Output of a DFT surrogate for known or invented materials (not calculations).

ML-HSE06+D3 gives RuInNaBr₃Cl in Cm, #8 an E(lowest non-FM order) − E(FM) of -3 meV per magnetic atom.
ML-r²SCAN predicts that ReFeCaNaO₆ in P2₁, #4 has an E(lowest non-FM order) − E(FM) of -5 meV per magnetic atom.